Ba6Sc2Te3O18 in Immm
functional: ML-r2SCANh
clamped-ion dielectric permittivity ε(∞): 3.84

Mg4Si3Sn4Sb6As3 in I-42m
functional: ML-HSE06
clamped-ion dielectric permittivity ε(∞): 12.2

SnSb2 in Pbam
functional: ML-r²SCAN
clamped-ion dielectric permittivity ε(∞): 17.4

LaNb3O6 in P6322
functional: ML-r²SCAN
clamped-ion dielectric permittivity ε(∞): 8.6

U2Pa3In3HgI24 in P2
functional: ML-HSE06
clamped-ion dielectric permittivity ε(∞): 4.69

Mn3TeO8 in P1
functional: ML-r2SCAN+U and HSE06
clamped-ion dielectric permittivity ε(∞): 5.75

Fr2KV3F12 in R-3
functional: ML-HSE06
clamped-ion dielectric permittivity ε(∞): 2.28

BaBeO2 in Cmce
functional: ML-r²SCAN
ion-clamped dielectric constant (r²SCAN): 3.49

BaCdSe2 in Pmc21
functional: ML-r2SCAN and r2SCAN+rVV10
clamped-ion dielectric permittivity ε(∞): 6.01

Y3BO6 in R-3
functional: ML-HSE06
clamped-ion dielectric permittivity ε(∞): 3.41

Sb3TeI4Cl3 in P2_1/c
functional: ML-r²SCAN
clamped-ion dielectric permittivity ε(∞): 6.26

Ca2SnSe4 in Pbam
functional: ML-r2SCAN and r2SCAN+rVV10
clamped-ion dielectric permittivity ε(∞): 7.40

AgKF6 in Aea2
functional: ML-HSE06
clamped-ion dielectric permittivity ε(∞): 2.53

Ca2SrWO6 in C2/m
functional: ML-r²SCAN
ion-clamped dielectric constant (r²SCAN): 3.94

Zn2BiB7W2O20 in P-1
functional: ML-r2SCANh
clamped-ion dielectric permittivity ε(∞): 3.64

K2Si5HgTe5Se3O4 in P-1
functional: ML-r²SCAN
ion-clamped dielectric constant (r²SCAN): 4.60

Mg(HSO4)2 in P2_1/c
functional: ML-r²SCAN
clamped-ion dielectric permittivity ε(∞): 2.26

AuSbP2Te6 in R-3
functional: ML-r²SCAN
ion-clamped dielectric constant (r²SCAN): 18.3

CsLa3Sc2GeS10 in C2
functional: ML-r²SCAN
clamped-ion dielectric permittivity ε(∞): 5.49

RbCePo2 in P6_3/mmc
functional: ML-HSE06
clamped-ion dielectric permittivity ε(∞): 6.17

CaAgSF in P4/nmm
functional: ML-r²SCAN
ion-clamped dielectric constant (r²SCAN): 4.98

K3Ta3Sn2S16 in Pc
functional: ML-r²SCAN
ion-clamped dielectric constant (r²SCAN): 5.32

C5H13NO in P2_12_12_1
functional: ML-r²SCAN
clamped-ion dielectric permittivity ε(∞): 2.30

Sr3Ca3Sc4S12 in R-3
functional: ML-r2SCAN and r2SCAN+rVV10
clamped-ion dielectric permittivity ε(∞): 5.45

Ag2HfSiO5 in Pna2_1
functional: ML-HSE06
clamped-ion dielectric permittivity ε(∞): 3.83

Ca2H3Br in P-3m1
functional: ML-HSE06
clamped-ion dielectric permittivity ε(∞): 4.26

BaSnTiO4 in P212121
functional: ML-HSE06
clamped-ion dielectric permittivity ε(∞): 4.13

InAl4N5 in I-4
functional: ML-r²SCAN
ion-clamped dielectric constant (r²SCAN): 4.65

KTi16TlPbO35 in Pbcm
functional: ML-r²SCAN
ion-clamped dielectric constant (r²SCAN): 4.63

LiSmHP3O10 in P-1
functional: ML-HSE06
clamped-ion dielectric permittivity ε(∞): 2.60

MnSiP5 in P1
functional: ML-r²SCAN
ion-clamped dielectric constant (r²SCAN): 18.4

GaAl3N4 in P-43m
functional: ML-HSEsol
clamped-ion dielectric permittivity ε(∞): 4.37